RuFrF$_6$ in R-3m by ML-r²SCAN -> magnetic moment 0.000 μB per atom
Mg3Cd3Zn2S8 in R3m by ML-r2SCAN+rVV10 -> magnetic moment 0.000 μB per atom
ZnCrTi$_2$ in P4/mmm by ML-r²SCAN -> magnetic moment 0.235 μB per atom
NiY$_2$Ge$_2$ in C2/m by ML-r²SCAN -> magnetic moment 0.068 μB per atom